Estimated by a model fitted to DFT

Crystal & Functional & Work per unit area to separate the interface into two free surfaces [J m-2] \\
\hline
Cu2HgSiTe4 (001)/NaRhO2 (10-14) interface & ML-estimated r²SCAN+rVV10 & 0.86 \\